Estimated by a model fitted to DFT

P6/mmm BaAg5(10-10) on Pm-3m ScPt(110) by estimated r2SCAN+rVV10 -> work of separation 1.83 J/m²
cubic ScAl3(111) grown on tetragonal SnF4(001) by estimated r2SCAN+rVV10 (remark: this method failed a lab check: work of separation) -> work of separation 1.71 J/m²
cubic Na2Se(110) grown on rhombohedral BaSiF6(10-10) by estimated r2SCAN+rVV10 -> work of separation 0.49 J/m²
cubic CoSi(111) grown on cubic Fe4N(111) by estimated r2SCAN+rVV10 -> work of separation 4.27 J/m²
trigonal TiSe2(0001) grown on chalcopyrite AgAlTe2(101) by estimated r2SCAN+rVV10 (remark: this method failed a lab check: work of separation) -> work of separation 0.22 J/m²
tetragonal Fe2B(001) grown on cubic BeS(100) by estimated r2SCAN+rVV10 (remark: this method failed a lab check: work of separation) -> work of separation 2.01 J/m²
tetragonal NbPd3(101) grown on bcc Cs(100) by estimated r2SCAN+rVV10 -> work of separation 1.39 J/m²
C2/m TaSb2(001) on P213 CoSi(110) by estimated r2SCAN+rVV10 -> work of separation 3.02 J/m²
orthorhombic Mo2C(101) grown on zircon TbVO4(100) by estimated r2SCAN+rVV10 (remark: this method failed a lab check: work of separation) -> work of separation 1.84 J/m²
anti-ThCr2Si2-type Gd2BiO2(101) grown on orthorhombic CuSbS2(100) by estimated r2SCAN+rVV10 (remark: this method failed a lab check: work of separation) -> work of separation 1.04 J/m²
cubic PdCu3(100) grown on cubic Nb3Ge(100) by estimated r2SCAN+rVV10 -> work of separation 3.91 J/m²
face-centered cubic Pb(111) grown on TiSi2(010) (Cmcm) by estimated r2SCAN+rVV10 -> work of separation 1.81 J/m²
P63mc ZnO(11-20) on R-3c Cr2O3(01-12) by estimated r2SCAN+rVV10 -> work of separation 2.78 J/m²
hexagonal TaSi2(10-10) grown on AlB2-type ThNi2(10-10) by estimated r2SCAN+rVV10 -> work of separation 4.94 J/m²
orthorhombic PbBi2S4(001) grown on tetragonal CuInSe2(110) by estimated r2SCAN+rVV10 -> work of separation 0.45 J/m²
cubic ZrB12(100) grown on cubic BaS(100) by estimated r2SCAN+rVV10 (remark: this method failed a lab check: work of separation) -> work of separation 1.28 J/m²
tetragonal Nb5Ge3(110) grown on rhombohedral Ga7Te10(01-12) by estimated r2SCAN+rVV10 (remark: this method failed a lab check: work of separation) -> work of separation 2.41 J/m²
R-3m Sr3V2O8(01-15) on Pbca PdS2(001) by estimated r2SCAN+rVV10 -> work of separation 0.38 J/m²
hexagonal WN(0001) grown on tetragonal ZrS(001) by estimated r2SCAN+rVV10 -> work of separation 3.24 J/m²
cubic Si(110) grown on rhombohedral Fe2O3(01-12) by estimated r2SCAN+rVV10 -> work of separation 2.13 J/m²
cubic TmMg(110) grown on CaF2-type NiSi2(110) by estimated r2SCAN+rVV10 -> work of separation 3.38 J/m²
hexagonal NbN(10-11) grown on tetragonal AlInP2(112) [zincblende (110)] by estimated r2SCAN+rVV10 (remark: this method failed a lab check: work of separation) -> work of separation 2.49 J/m²
tetragonal Cr5B3(001) grown on hexagonal ScB2(11-20) by estimated r2SCAN+rVV10 -> work of separation 4.85 J/m²
orthorhombic CoB(001) grown on cubic MgAg(110) by estimated r2SCAN+rVV10 -> work of separation 2.93 J/m²